Predictions of a model fitted to DFT for materials that may not exist:

Within ML-DFT-r2SCAN, N2Sn3Al4Si [P-4m2] is found to have a largest principal value of ω$_{p}$ of 6.0 eV.
Nb4NiCu2Au [R-3m] was studied in ML-DFT-r2SCAN, where its lowest bare plasma energy over all polarisations equals 3.7 eV.